Properties predicted by machine learning for possibly hypothetical materials (not simulated directly).

Formula	Space group	Case	Method	Result
BaNiGe	P-6m2	(10-11) surface	ML-r²SCAN	surface energy per unit area 0.73 J m-2
Li2Cu3Br8	P-1, triclinic	-	ML-r²SCAN	valence-band hole effective mass 3.7 m_e